Output of a DFT surrogate (not first-principles results):

With ML-HSE06 + SOC, we obtain for ZnSe/CdS0.1875Se0.8125 on Si0.5625Ge0.4375(001) (remark: this method failed a lab check) a ΔEc (CdS0.1875Se0.8125 relative to ZnSe) of -0.82 eV. Calculations on the In0.25Al0.4375Ga0.3125N/In0.3125Al0.1875Ga0.5N heterojunction (substrate: AlN(0001)) with ML-HSE06 + SOC (remark: this method failed a lab check) yield a ΔEc (In0.3125Al0.1875Ga0.5N relative to In0.25Al0.4375Ga0.3125N) of -0.39 eV. With ML-HSE06 + SOC, we obtain for the SiGe (Ge content 31.25%)/SiGe (Ge content 87.5%) heterojunction (substrate: Si0.8125Ge0.1875(110)) (remark: this method failed a lab check) a ΔEc (Si0.125Ge0.875 relative to Si0.6875Ge0.3125) of 0.12 eV. Calculations on the GaAsSb (Sb content 68.75%)/Hg0.25Zn0.75S0.625Se0.375 heterojunction (substrate: GaAs(001)) with ML-HSE06 + SOC (remark: this method failed a lab check) yield a ΔEc (Hg0.25Zn0.75S0.625Se0.375 relative to GaAs0.3125Sb0.6875) of -0.46 eV. With ML-HSE06 + SOC, we obtain for the InGaAs (In content 81.25%)/CdSSe (Se content 93.75%) heterojunction (substrate: GaSb(001)) (remark: this method failed a lab check) a ΔEc (CdS0.0625Se0.9375 relative to In0.8125Ga0.1875As) of 0.31 eV. With ML-HSE06 + SOC, we obtain for the AlGaP (Al content 81.25%)/AlGaAs (Al content 18.75%) heterojunction (substrate: GaAs(001)) (remark: this method failed a lab check) a ΔEc (Al0.1875Ga0.8125As relative to Al0.8125Ga0.1875P) of 0.37 eV. Calculations on the AlSb/Al0.625Ga0.375As0.5625Sb0.4375 heterojunction (substrate: In0.375Al0.625As(001)) with ML-HSE06 + SOC (remark: this method failed a lab check) yield a ΔEc (Al0.625Ga0.375As0.5625Sb0.4375 relative to AlSb) of 0.23 eV. Calculations on the GaSb/Cd0.375Mg0.625S0.375Te0.625 heterojunction (substrate: GaSb(110)) with ML-HSE06 + SOC (remark: this method failed a lab check) yield a ΔEc (Cd0.375Mg0.625S0.375Te0.625 relative to GaSb) of 0.13 eV.